Estimated by a model fitted to DFT

ML-estimated HSE06 run on monoclinic Ga2O3, Re occupying one Ga site with the Ga monovacancy as its nearest neighbour (remark: shallow levels aren't counted) finished: energy of the -1/-2 transition below the conduction band bottom = 0.5 eV
ML-predicted HSE06 run on wurtzite AlN, Ge_Al substitution next to a cobalt atom at an interstitial site finished: binding energy (positive if they attract) (Fermi level at the valence band's top) = -1.48 eV
estimated HSE06 run on bixbyite Y2O3, single Si atom replacing O adjacent to the N_O substitutional defect (remark: shallow levels aren't counted) finished: +7/+5 ionization level above the VBM = 0.36 eV
ML-HSE06 run on baddeleyite-type HfO2, nearest-neighbor pair of substitutional La on the Hf sublattice and a F_O substitution finished: neutral-state association energy = 5.35 eV